Q: What does ML-r2SCAN give for Y3PdGe3 in Cmcm, No. 63?
A: The worst-axis resistivity scaling figure of merit ρ_0 × λ is 51 ×10⁻¹⁶ Ω m².

Task: estimate the ML-r2SCAN result for Zr2Ti6Cr3Co in I-4m2, No. 119.
Answer: worst-axis resistivity scaling figure of merit ρ_0 × λ 28.2 ×10⁻¹⁶ Ω m²

Q: What does ML-r2SCAN give for V3CoC in Cmcm, No. 63?
A: The worst-axis resistivity scaling figure of merit ρ_0 × λ is 27.2 ×10⁻¹⁶ Ω m².

Q: What does ML-r2SCAN give for La2Ga2Al in P4/mbm, No. 127?
A: The worst-axis resistivity scaling figure of merit ρ_0 × λ is 22.1 ×10⁻¹⁶ Ω m².

Task: estimate the ML-r2SCAN result for Ta2PtC2 in I4/mmm.
Answer: worst-axis resistivity scaling figure of merit ρ_0 × λ 27.3 ×10⁻¹⁶ Ω m²

Task: estimate the ML-r2SCAN result for Cu2Pd3Ge in R-3m, No. 166.
Answer: worst-axis resistivity scaling figure of merit ρ_0 × λ 17.1 ×10⁻¹⁶ Ω m²

Task: estimate the ML-r2SCAN result for PdCuSn6 in C2/m, No. 12.
Answer: worst-axis resistivity scaling figure of merit ρ_0 × λ 17.9 ×10⁻¹⁶ Ω m²

Task: estimate the ML-r2SCAN result for Ca4MgZr in C2/m, No. 12.
Answer: worst-axis resistivity scaling figure of merit ρ_0 × λ 48.7 ×10⁻¹⁶ Ω m²

Task: estimate the ML-r2SCAN result for La3Sc5 in Cmmm.
Answer: worst-axis resistivity scaling figure of merit ρ_0 × λ 22.6 ×10⁻¹⁶ Ω m²

Task: estimate the ML-r2SCAN result for Pd2ZrAs in P6_3/mmc, No. 194.
Answer: worst-axis resistivity scaling figure of merit ρ_0 × λ 24.5 ×10⁻¹⁶ Ω m²

Q: What does ML-r2SCAN give for Co3Ge2 in P-6m2?
A: The worst-axis resistivity scaling figure of merit ρ_0 × λ is 30.8 ×10⁻¹⁶ Ω m².

Task: estimate the ML-r²SCAN+rVV10 result for Ra2VAsClF in P-3m1, No. 164.
Answer: worst-axis resistivity scaling figure of merit ρ_0 × λ 550 ×10⁻¹⁶ Ω m²

Task: estimate the ML-r2SCAN result for Zr4MoSc in P4mm.
Answer: worst-axis resistivity scaling figure of merit ρ_0 × λ 19.2 ×10⁻¹⁶ Ω m²

Task: estimate the ML-r2SCAN result for Ti6ZnTeSe in P-62m.
Answer: worst-axis resistivity scaling figure of merit ρ_0 × λ 41.0 ×10⁻¹⁶ Ω m²

Q: What does ML-r2SCAN give for Sr3PtP4 in Immm, No. 71?
A: The worst-axis resistivity scaling figure of merit ρ_0 × λ is 238 ×10⁻¹⁶ Ω m².

Q: What does ML-r2SCAN give for Ca2Ir3Al4Ru2 in Cmmm?
A: The worst-axis resistivity scaling figure of merit ρ_0 × λ is 31.4 ×10⁻¹⁶ Ω m².